ML-r2SCAN+rVV10 gives a-Si₀.₅₂Mg₀.₂₈Al₀.₂O₁.₆₂ (remark: a learned potential made the glass) a ΔE_f of -3.02 eV/atom. ML-r2SCAN predicts that the PbSn₃O₈ (2 1 1) surface (P4/nbm) has an E_surf of 1.36 J/m². ML-r2SCAN+rVV10 gives a dilute Al solute in Bi (R-3m) a dissolution energy from the elemental solute of 0.83 eV. ML-r2SCAN predicts that Bi2ZnV2O9 (P-1) has a hole effective mass of 3.09 m_0. ML-r2SCAN predicts that the Co₃ZnGa₃ (112̄0) surface (P6₃/mmc) has an E_surf of 1.50 J/m². ML-r2SCAN gives a stack with a mixed oxide of indium (75%) and scandium (25%) between amorphous SiO₂ and amorphous HfO₂ (remark: a learned potential made the glass; this method failed a lab check; the HfO2 is largely crystalline) a threshold voltage shift of -0.135 V. ML-r2SCAN gives BaY₂O₄ (Fd3̄m) a high-frequency dielectric constant of 3.64. ML-r2SCAN gives Ba5Zr3F22 (P21212) an estimated band gap of 6.48 eV.